## GaSiTeSe glass (atomic ratio Ga:Si:Te:Se = 37:37:4:22)
ML-r2SCAN with HSE06's shift results
remark: a learned potential made the glass; this method failed a lab check
predicted Tauc bandgap Eg: 1.12 eV

## AcGeSiSe glass (atomic ratio Ac:Ge:Si:Se = 19:23:11:47)
ML-r2SCAN+D3 results
remark: a learned potential made the glass
predicted bandgap without tail states: 1.94 eV